# Learned estimates of DFT results for materials that may not exist (not simulated directly)

We ran ML-r2SCAN on Nb3CP (No. 63) and found that its phonon-limited resistivity at 300 K is 44.4 μΩ cm.
When Hf2PbC (P63/mmc) is calculated with ML-r2SCAN, the phonon-limited resistivity at 300 K is 15.6 μΩ cm.